Surrogate-model predictions

Calculations on I4/mmm Ca<sub>4</sub>P<sub>2</sub>O(001) on a R-3m Bi<sub>2</sub>Te<sub>3</sub>(0001) substrate with ML-r²SCAN+rVV10 yield a work per unit area to separate the interface into two free surfaces of 0.45 J m⁻².

Calculations on Pm-3n W(111) on a R3m GeTe(11-20) substrate with ML-r²SCAN+rVV10 (remark: this method failed a lab check: work of separation) yield a work per unit area to separate the interface into two free surfaces of 3.12 J m⁻².

Calculations on Pnma FeB(001) on an Im-3 IrP<sub>3</sub>(100) substrate with ML-r²SCAN+rVV10 (remark: this method failed a lab check: work of separation) yield a work per unit area to separate the interface into two free surfaces of 2.73 J m⁻².

Calculations on Pm-3m TiTc(110) on a Pmn2<sub>1</sub> Cu<sub>2</sub>CdSiSe<sub>4</sub>(010) substrate with ML-r²SCAN+rVV10 (remark: this method failed a lab check: work of separation) yield a work per unit area to separate the interface into two free surfaces of 2.08 J m⁻².

Calculations on I4/mcm Ta<sub>5</sub>Ge<sub>3</sub>(110) on a P2/c MgWO<sub>4</sub>(010) substrate with ML-r²SCAN+rVV10 (remark: this method failed a lab check: work of separation) yield a work per unit area to separate the interface into two free surfaces of 1.54 J m⁻².

With ML-r²SCAN+rVV10, we obtain for R-3m PtCoO2(0001) on P63/mmc Mg(0001) a work per unit area to separate the interface into two free surfaces of 4.68 J m⁻².

With ML-r²SCAN+rVV10, we obtain for Cmcm HfGe2(010) on Fm-3m ThP(100) a work per unit area to separate the interface into two free surfaces of 1.74 J m⁻².

With ML-r²SCAN+rVV10, we obtain for P6<sub>3</sub>/mmc Ta<sub>2</sub>GaC(0001) on an I4/mcm Zr<sub>2</sub>Ni(211) substrate a work per unit area to separate the interface into two free surfaces of 4.52 J m⁻².

With ML-r²SCAN+rVV10, we obtain for Cmcm V2B3(010) on Fm-3m Pt(100) a work per unit area to separate the interface into two free surfaces of 5.27 J m⁻².

With ML-r²SCAN+rVV10, we obtain for Fm-3m Al(110) on Im-3m Li(110) a work per unit area to separate the interface into two free surfaces of 1.64 J m⁻².

With ML-r²SCAN+rVV10, we obtain for Ia-3 In<sub>2</sub>O<sub>3</sub>(100) on an I23 Bi<sub>12</sub>GeO<sub>20</sub>(100) substrate a work per unit area to separate the interface into two free surfaces of 1.25 J m⁻².

With ML-r²SCAN+rVV10, we obtain for Pm-3n Mo3Ga(110) on Im-3m Fe(110) a work per unit area to separate the interface into two free surfaces of 4.92 J m⁻².